Machine-learning estimates for possibly hypothetical materials (not calculations).

Q: What does ML-r2SCAN give for Zr$_3$P$_2$ (Pnma, #62)?
A: The plasma frequency ω$_p$ is 2.17 eV.

Q: What does ML-r2SCAN give for Bi$_3$IrO$_7$ (C222$_1$, #20)?
A: The plasma frequency ω$_p$ is 1.34 eV.

Task: estimate the ML-r2SCAN result for Mn5Ga6 (C2/m).
Answer: plasma frequency ω$_p$ 2.66 eV

Task: estimate the ML-r2SCAN result for CaTaRh (P4/nmm).
Answer: plasma frequency ω$_p$ 3.55 eV

Task: estimate the ML-r2SCAN+rVV10 result for Ba$_3$Ga$_2$Sb$_4$ (Ibam, #72).
Answer: plasma frequency ω$_p$ 0.81 eV

Q: What does ML-r2SCAN give for Zn$_{18}$Sn$_9$Ru$_4$Pt$_3$W$_2$ (P4mm, #99)?
A: The plasma frequency ω$_p$ is 2.85 eV.

Q: What does ML-r2SCAN give for Mn3Al6ZnGa26Rh4 (I-4m2)?
A: The plasma frequency ω$_p$ is 2.60 eV.

Q: What does ML-r2SCAN give for Tc$_2$La$_6$Fe (Fm$\bar{3}$m, #225)?
A: The plasma frequency ω$_p$ is 3.28 eV.

Q: What does ML-r2SCAN give for V$_2$Fe$_4$Cu$_2$NiPd$_3$ (Amm2, #38)?
A: The plasma frequency ω$_p$ is 3.34 eV.

Task: estimate the ML-r2SCAN+rVV10 result for PrAuBi$_2$ (P4/nmm, #129).
Answer: plasma frequency ω$_p$ 4.66 eV

Q: What does ML-r2SCAN give for FeTi$_3$Pd$_6$ (R$\bar{3}$, #148)?
A: The intraband plasma energy at the r2SCAN level is 2.55 eV.

Q: What does ML-r2SCAN+rVV10, from the Fermi surface give for BaCu2P2 (I4/mmm)?
A: The mean plasma energy ħω_p is 4.16 eV.

Task: estimate the ML-r2SCAN result for MnNb$_6$Se$_{12}$ (C2/m, #12).
Answer: plasma frequency ω$_p$ 1.59 eV

Task: estimate the ML-r2SCAN result for Ni$_2$CuGa (Pmmn, #59).
Answer: plasma frequency ω$_p$ 5.78 eV

Q: What does ML-r2SCAN give for TmFe5Al7 (Imm2)?
A: The plasma frequency ω$_p$ is 3.26 eV.

Q: What does ML-r2SCAN give for La$_8$Co$_3$Ni (P1, #1)?
A: The plasma frequency ω$_p$ is 1.86 eV.